Surrogate-model predictions

Compound & Space group & Case & Theory & Remark & Result \\
\hline
wurtzite GaN & - & Ca_Ga-Ge_Ga pair & ML-HSE06 & shallow levels aren't counted & ε(+1/0) referenced to the valence band edge 0.18 eV \\
alpha-Al2O3 & - & 1NN complex of a single In atom replacing Al with As substituting for O & surrogate HSE06 & shallow levels aren't counted & transition level for +5/+4 relative to the VBM 0.5 eV \\
diamond cubic Si & Fd-3m & F_i-Na_i complex & ML-estimated HSE06 & shallow levels aren't counted & ε(+2/0) referenced to the valence band edge 0.32 eV \\
monoclinic ZrO2 & - & nearest-neighbour configuration of the N interstitial and substitutional Al on the Zr site & estimated HSE06 & shallow levels aren't counted & ε(+2/+1) − E_V 1.67 eV \\
zinc-blende ZnS & - & complex of substitutional La on the Zn sublattice and a vacant S site & estimated HSE06 & shallow levels aren't counted & thermodynamic charge transition level (+3/+1) from the valence band 1.01 eV \\
α-quartz SiO2 & - & nearest-neighbor pair of a zinc atom occupying a silicon site and lithium at a silicon site & surrogate HSE06 & shallow levels aren't counted & (-3/-4) level measured from the valence band maximum 4.71 eV \\
hexagonal La2O3 & P-3m1 & Cu occupying one La site paired with one C atom in place of a host La atom at nearest-neighbour distance & ML-predicted HSE06 & shallow levels aren't counted & thermodynamic charge transition level (+4/+3) from the valence band 0.34 eV \\
zinc-blende InP & F-43m & interstitial O next to interstitial vanadium (V, which isn't a vacancy) & surrogate HSE & shallow levels aren't counted & transition level above valence band (+3/+2) 0.35 eV \\